Ca3Nb2B2O11 in C2/c was studied in ML-r2SCAN, where its static k value equals 18.
Cs4TiP5S17 in P-1 was studied in ML-r2SCAN and r2SCAN+rVV10, where its static k value equals 7.
Within ML-r2SCAN, Ca2Mg5Zn3O10 in P2_12_12_1 is found to have a static k value of 13.
Mg2In2O5 in R3m was studied in ML-r2SCAN, where its static k value equals 10.
Within ML-HSE06, Ac3YO6 in R-3 is found to have a static k value of 15.
Ag2HgGeTe3O in C2/c was studied in ML-r2SCAN+rVV10, where its static k value equals 18.
Within ML-HSE06, Zr2TiO6 in P42/mnm is found to have a static k value of 72.
Within ML-r2SCAN, with HSE06's ε∞, Sr4La2Bi2Zn3NiTa4O24 in P-1 is found to have a static k value of 41.
LiCaBi in F-43m was studied in ML-r2SCAN and PBEsol+U, where its static k value equals 14.
Within ML-r2SCAN, Lu2In14Te3O21 in Pc is found to have a static k value of 16.
NaCs2Sb in Fm-3m was studied in ML-r2SCAN, where its static k value equals 16.
La2Si2O7 in C2/m was studied in ML-r2SCAN, where its static k value equals 10.
HoSbO4 in P2/c was studied in ML-r2SCAN, where its static k value equals 14.
Within ML-r2SCAN, Ag2ZrF6 in P-31m is found to have a static k value of 8.
Ti2Fe3BiO10 in P-1 was studied in ML-r2SCAN and r2SCAN+rVV10, where its static k value equals 36.
Within ML-r2SCAN+U+rVV10 and HSE06, Cs3Fe2I9 in P6_3/mmc is found to have a static k value of 8.
Within ML-r2SCAN+U and HSE06, C21H16O in P-1 is found to have a static k value of 3.8.
C3H2K2O5 in P21/c was studied in ML-r2SCAN, where its static k value equals 5.1.
Na2ZnGeSe4 in I-4 was studied in ML-r2SCANh, where its static k value equals 9.
Within ML-r2SCAN and r2SCAN+rVV10, BiSI in Pnma is found to have a static k value of 38.
LiAcNpO5 in C2/c was studied in ML-r2SCANh, where its static k value equals 15.
Mg(BF4)2 in C2/c was studied in ML-r2SCAN and r2SCAN+rVV10, where its static k value equals 3.6.
Rb2WO4 in C2/m was studied in ML-r2SCAN, where its static k value equals 6.0.
Within ML-r2SCAN+U, K4TeO5 in I4 is found to have a static k value of 8.